Neural-network predictions for materials that may not exist (not calculations)

BaMnTeO6 [P-6c2], (0001) surface by ML-r²SCAN => surface energy per unit area 1.0 J m⁻²